Formula & Symmetry & System & Method & Remark & Result \\
\hline
Ti$_{4}$Mo$_{3}$Ir(212) surface & Pmmm & - & ML-DFT (r2SCAN) & - & hydrogen adsorption energy calculated with the r²SCAN functional -1.2 eV \\
AgMg2InSe4 & I-42m & As on Se's site, in the growth that favours it most & ML-r²SCAN+rVV10 with HSE06 band edges & further charges may be stable & ΔH$_{f}$ (E$_{F}$ = E$_{VBM}$ + E$_{g}$/2) 1.8 eV \\
SrYMgRuS$_{6}$ & R3 & neutral S vacancy defect, S-rich limit & ML-DFT (r2SCAN) & - & ΔE$_{f}$ 1.1 eV \\
Lu$_{2}$W$_{3}$O$_{12}$ (lutetium tungstate) & P-42$_{1}$m & (201) face & ML-DFT (r2SCAN) & - & ionization energy 7.7 eV \\
monolayer ZrS3 on Pt3Sn(111) & - & - & ML-r²SCAN+rVV10 & - & unrelaxed work of separation W$_{sep}$ 0.9 J m-2 \\
Mo(110) on calcite-type CaCO$_{3}$(10−14) & - & - & ML-r²SCAN+rVV10 & this method failed a lab check & work of separation 0.9 J m-2 \\
CaPtNpO$_{6}$ & P-31c & - & ML-DFT (r2SCAN) & - & hole effective mass 7 m_0 \\
In$_{3}$AsTe$_{2}$ & Immm & - & ML-DFT (r2SCAN) & - & E$_{form}$ -0.3 eV per atom \\
Pd$_{8}$AgAs$_{2}$(023) surface & Cm & - & ML-DFT (r2SCAN) & - & surface energy 1.3 J m-2 \\
TiO$_{2}$ (titanium(IV) oxide) & Pbca & Ti-site vanadium, growth conditions giving the lowest defect formation energy & ML-r²SCAN with HSE06 band edges & further charges may be stable & ΔH$_{f}$ (E$_{F}$ = E$_{VBM}$ + E$_{g}$/2) -0.3 eV \\
Cd(0001)–ML SnSe$_{2}$ interface & - & - & ML-r²SCAN+rVV10 with HSE06 band edges & this method failed a lab check & φ$_{Bn}$ 0.0 eV \\
Hf$_{5}$Ge$_{3}$ & P6$_{3}$/mcm & - & ML-r²SCAN, quasi-harmonic to first order & - & mean linear thermal expansion coefficient at 300 K from r2SCAN 8 ppm/K \\
Ag$_{2}$BeSiS$_{4}$ & I-4 & S vacancy defect, growth conditions giving the lowest defect formation energy & ML-r²SCAN with HSE06 band edges & further charges may be stable & ΔH$_{f}$ (E$_{F}$ = E$_{VBM}$ + E$_{g}$/2) 1.9 eV \\
P4/nmm BiOI(001) on I-42d CuGaS2(103) & - & - & ML-r²SCAN+rVV10 & this method failed a lab check & work of separation 0.2 J m-2 \\
La$_{3}$CrS$_{6}$ & Pnnm & S-site P & an ML model of the study of a defect (r²SCAN, against HSE06's band edges) & further charges may be stable & defect formation energy (DFE) with E$_{F}$ at the center of the band gap, under defect-favoring growth conditions 1.2 eV \\
BiIn$_{3}$Te$_{6}$ & P2$_{1}$/m & H interstitial & ML-hybrid DFT (HSE06) & further charges may be stable & (+/0) CTL above the VBM 0.3 eV \\
PdIrSe$_{4}$ & P2/m & - & ML-r²SCAN+rVV10 & - & bulk modulus B 66 GPa \\
AlAs/In$_{0.5}$Al$_{0.5}$As$_{0.5}$Sb$_{0.5}$ interface, pseudomorphic on AlSb(110) & - & - & ML-HSE06 + SOC & this method failed a lab check & ΔE$_{c}$ (In$_{0.5}$Al$_{0.5}$As$_{0.5}$Sb$_{0.5}$ relative to AlAs) 0.2 eV \\
Sc3Ru2Si4 & C2/m & - & ML-DFT (r2SCAN) & - & E$_{form}$ -0.9 eV per atom \\
Cr(100) (Im-3m)/NaErS$_{2}$(10-14) (R-3m) interface & - & - & ML-r²SCAN+rVV10 & this method failed a lab check & work of separation 1.1 J m-2 \\
Ru$_{3}$Cu on a-ZrO$_{2}$ & - & - & ML-DFT (r2SCAN) & a learned potential made the glass; this method failed a lab check & effective work function 4.4 eV \\
Ba$_{0.5}$Pb$_{0.5}$TiO$_{3}$/KTaO$_{3}$ interface, pseudomorphic on NaNbO$_{3}$(001) & - & - & an ML model of a dielectric-dependent hybrid + SOC & this method failed a lab check & ΔE$_{v}$ (Ba$_{0.5}$Pb$_{0.5}$TiO$_{3}$ relative to KTaO$_{3}$) 1.3 eV \\
amorphous As$_{40}$Sb$_{3}$Te$_{57}$ & - & - & an ML model of a learned potential & - & specific mass 5.5 g/cc \\
In$_{5}$Ga$_{3}$As$_{8}$ & P-4 & - & ML-G0W0 with spin-orbit coupling & - & predicted band gap 0.6 eV \\